# A fitted model's guesses for real and hypothetical materials

Au9 B2 Co1 Hg3 V2 (space group P4mm) / ML-r2SCAN meta-GGA / incompressibility K: 125 GPa
Al1 Ca2 Ga3 Pt4 (space group P-6m2) / ML-r2SCAN meta-GGA / stiffness matrix element C12: 97 GPa
As1 Ba4 O1 Sb1 (space group I-42m) / ML-r2SCAN meta-GGA / maximum longitudinal piezoelectric modulus e: 0.32 C/m2
As1 La1 Te3 (space group Pna21) / ML-r²SCAN shifted to the HSE06 gap / double refraction for 589 nm light: 0.47